Crystal	Symmetry	Case	Functional	VBM depth below vacuum [eV]
Si4(P2Se6)3	P-1	(-111) surface, from the bulk band edges	ML-r²SCAN+rVV10	5.90